Approximate values from a learned model for real and hypothetical materials (not calculations).

formula	symmetry	method	result
ErBa₂SbO₆	R3̄	ML-r2SCAN shifted to the HSE06 gap	real part of the complex refractive index at 589 nm 1.96
Sn₄OS₃	Pmn2₁	ML-r2SCAN+rVV10	mass per unit volume 4.90 g/cm3
SnCoNiS₄	Imma	ML-r2SCAN+rVV10	αs (opaque sample) 63.2 %
GaNi₂FeN	P4/mmm	ML-r2SCAN+rVV10	Drude plasma energy (maximum over directions) 3.10 eV